Learned estimates of DFT results for materials that may not exist (not simulated directly)

junction between Ba$_{0.5}$Ca$_{0.5}$HfO$_3$ and potassium tantalate, coherently strained to (001)-oriented KNbO$_3$ by an ML model of a dielectric-dependent hybrid with spin–orbit coupling (remark: this method failed a lab check) → valence band step from KTaO$_3$ to Ba$_{0.5}$Ca$_{0.5}$HfO$_3$ -0.14 eV
PbSnO3/Sr0.5Pb0.5ZrO3 on BiYO3(001) by an ML model of a dielectric-dependent hybrid with spin–orbit coupling (remark: this method failed a lab check) → valence band step from Sr$_{0.5}$Pb$_{0.5}$ZrO$_3$ to PbSnO$_3$ -0.25 eV
junction between bismuth scandate and La$_{0.5}$Y$_{0.5}$LuO$_3$, coherently strained to (001)-oriented Ba$_{0.5}$Pb$_{0.5}$SnO$_3$ by an ML model of a dielectric-dependent hybrid with spin–orbit coupling (remark: this method failed a lab check) → valence band step from La$_{0.5}$Y$_{0.5}$LuO$_3$ to BiScO$_3$ 0.27 eV
junction between β-Al$_{0.5}$In$_{0.5}$GaO$_3$ and β-Ga$_2$O$_3$, coherently strained to ($\bar{2}$01)-oriented β-Al$_{0.5}$In$_{0.25}$Ga$_{1.25}$O$_3$ by an ML model of a dielectric-dependent hybrid with spin–orbit coupling (remark: this method failed a lab check) → valence band step from β-Ga$_2$O$_3$ to β-Al$_{0.5}$In$_{0.5}$GaO$_3$ 0.37 eV
junction between barium titanate and LaGa$_{0.5}$In$_{0.5}$O$_3$, coherently strained to (001)-oriented KNbO$_3$ by an ML model of a dielectric-dependent hybrid with spin–orbit coupling (remark: this method failed a lab check) → valence band step from LaGa$_{0.5}$In$_{0.5}$O$_3$ to BaTiO$_3$ 0.33 eV
junction between KTa$_{0.5}$Sb$_{0.5}$O$_3$ and potassium tantalate, coherently strained to (001)-oriented Ba$_{0.5}$Pb$_{0.5}$TiO$_3$ by an ML model of a dielectric-dependent hybrid with spin–orbit coupling (remark: this method failed a lab check) → valence band step from KTaO$_3$ to KTa$_{0.5}$Sb$_{0.5}$O$_3$ -0.34 eV
junction between β-Al$_{1.5}$Ga$_{0.5}$O$_3$ and β-AlIn$_{0.25}$Ga$_{0.75}$O$_3$, coherently strained to ($\bar{2}$01)-oriented β-Al$_{0.5}$In$_{0.25}$Ga$_{1.25}$O$_3$ by an ML model of a dielectric-dependent hybrid with spin–orbit coupling (remark: this method failed a lab check) → valence band step from β-AlIn$_{0.25}$Ga$_{0.75}$O$_3$ to β-Al$_{1.5}$Ga$_{0.5}$O$_3$ -0.29 eV
junction between β-Ga$_2$O$_3$ and β-Al$_{1.5}$Ga$_{0.5}$O$_3$, coherently strained to ($\bar{2}$01)-oriented β-Ga$_2$O$_3$ by an ML model of a dielectric-dependent hybrid with spin–orbit coupling (remark: this method failed a lab check) → valence band step from β-Al$_{1.5}$Ga$_{0.5}$O$_3$ to β-Ga$_2$O$_3$ 0.36 eV
Ba0.5Pb0.5SnO3/SrSnO3 on Ba0.5Ca0.5TiO3(001) by an ML model of a dielectric-dependent hybrid with spin–orbit coupling (remark: this method failed a lab check) → valence band step from SrSnO$_3$ to Ba$_{0.5}$Pb$_{0.5}$SnO$_3$ 0.91 eV
junction between PbZr$_{0.25}$Ti$_{0.75}$O$_3$ and strontium stannate, coherently strained to (001)-oriented LSAT by an ML model of a dielectric-dependent hybrid with spin–orbit coupling (remark: this method failed a lab check) → valence band step from SrSnO$_3$ to PbZr$_{0.25}$Ti$_{0.75}$O$_3$ 1.93 eV
junction between potassium metaantimonate and Sr$_{0.5}$Ca$_{0.5}$SnO$_3$, coherently strained to (001)-oriented NaNbO$_3$ by an ML model of a dielectric-dependent hybrid with spin–orbit coupling (remark: this method failed a lab check) → valence band step from Sr$_{0.5}$Ca$_{0.5}$SnO$_3$ to KSbO$_3$ 0.13 eV
junction between Sr$_{0.5}$Ca$_{0.5}$TiO$_3$ and yttrium scandate, coherently strained to (001)-oriented LaInO$_3$ by an ML model of a dielectric-dependent hybrid with spin–orbit coupling (remark: this method failed a lab check) → valence band step from YScO$_3$ to Sr$_{0.5}$Ca$_{0.5}$TiO$_3$ 0.31 eV
junction between calcium hafnate and strontium stannate, coherently strained to (001)-oriented La$_{0.5}$Bi$_{0.5}$In$_{0.5}$Lu$_{0.5}$O$_3$ by an ML model of a dielectric-dependent hybrid with spin–orbit coupling (remark: this method failed a lab check) → valence band step from SrSnO$_3$ to CaHfO$_3$ 0.25 eV
junction between Ca$_{0.5}$Pb$_{0.5}$Zr$_{0.75}$Ti$_{0.25}$O$_3$ and potassium tantalate, coherently strained to (001)-oriented YInO$_3$ by an ML model of a dielectric-dependent hybrid with spin–orbit coupling (remark: this method failed a lab check) → valence band step from KTaO$_3$ to Ca$_{0.5}$Pb$_{0.5}$Zr$_{0.75}$Ti$_{0.25}$O$_3$ 1.11 eV
junction between β-Al$_{0.25}$In$_{0.5}$Ga$_{1.25}$O$_3$ and β-Al$_{1.5}$Ga$_{0.5}$O$_3$, coherently strained to ($\bar{2}$01)-oriented β-Al$_{1.25}$In$_{0.25}$Ga$_{0.5}$O$_3$ by an ML model of a dielectric-dependent hybrid with spin–orbit coupling (remark: this method failed a lab check) → valence band step from β-Al$_{1.5}$Ga$_{0.5}$O$_3$ to β-Al$_{0.25}$In$_{0.5}$Ga$_{1.25}$O$_3$ 0.80 eV
Ca0.5Pb0.5HfO3/SrHf0.75Ti0.25O3 on KNbO3(001) by an ML model of a dielectric-dependent hybrid with spin–orbit coupling (remark: this method failed a lab check) → valence band step from SrHf$_{0.75}$Ti$_{0.25}$O$_3$ to Ca$_{0.5}$Pb$_{0.5}$HfO$_3$ 1.36 eV
NaNbO3/KTaO3 on SrTi0.5Ge0.5O3(001) by an ML model of a dielectric-dependent hybrid with spin–orbit coupling (remark: this method failed a lab check) → valence band step from KTaO$_3$ to NaNbO$_3$ 0.09 eV
β-Al0.5Ga1.5O3/β-Al1.25Ga0.75O3 on β-Al0.75In0.5Ga0.75O3(−201) by an ML model of a dielectric-dependent hybrid with spin–orbit coupling (remark: this method failed a lab check) → valence band step from β-Al$_{1.25}$Ga$_{0.75}$O$_3$ to β-Al$_{0.5}$Ga$_{1.5}$O$_3$ 0.26 eV
junction between Ba$_{0.5}$Sr$_{0.5}$Hf$_{0.5}$Ti$_{0.5}$O$_3$ and strontium stannate, coherently strained to (001)-oriented K$_{0.5}$Ag$_{0.5}$NbO$_3$ by an ML model of a dielectric-dependent hybrid with spin–orbit coupling (remark: this method failed a lab check) → valence band step from SrSnO$_3$ to Ba$_{0.5}$Sr$_{0.5}$Hf$_{0.5}$Ti$_{0.5}$O$_3$ 0.58 eV
junction between PbHf$_{0.25}$Ge$_{0.75}$O$_3$ and PbZr$_{0.5}$Sn$_{0.5}$O$_3$, coherently strained to (001)-oriented NdGaO$_3$ by an ML model of a dielectric-dependent hybrid with spin–orbit coupling (remark: this method failed a lab check) → valence band step from PbZr$_{0.5}$Sn$_{0.5}$O$_3$ to PbHf$_{0.25}$Ge$_{0.75}$O$_3$ -0.01 eV
junction between potassium niobate and Ba$_{0.5}$Sr$_{0.5}$TiO$_3$, coherently strained to (001)-oriented SrTiO$_3$ by an ML model of a dielectric-dependent hybrid with spin–orbit coupling (remark: this method failed a lab check) → valence band step from Ba$_{0.5}$Sr$_{0.5}$TiO$_3$ to KNbO$_3$ -0.33 eV
junction between lead hafnate and yttrium indium oxide, coherently strained to (001)-oriented PrScO$_3$ by an ML model of a dielectric-dependent hybrid with spin–orbit coupling (remark: this method failed a lab check) → valence band step from YInO$_3$ to PbHfO$_3$ 0.65 eV
Ba0.5Ca0.5Hf0.25Ti0.75O3/KTaO3 on LaScO3(001) by an ML model of a dielectric-dependent hybrid with spin–orbit coupling (remark: this method failed a lab check) → valence band step from KTaO$_3$ to Ba$_{0.5}$Ca$_{0.5}$Hf$_{0.25}$Ti$_{0.75}$O$_3$ 0.09 eV
junction between β-In$_{0.25}$Ga$_{1.75}$O$_3$ and β-Al$_{1.5}$Ga$_{0.5}$O$_3$, coherently strained to ($\bar{2}$01)-oriented β-AlIn$_{0.25}$Ga$_{0.75}$O$_3$ by an ML model of a dielectric-dependent hybrid with spin–orbit coupling (remark: this method failed a lab check) → valence band step from β-Al$_{1.5}$Ga$_{0.5}$O$_3$ to β-In$_{0.25}$Ga$_{1.75}$O$_3$ 0.53 eV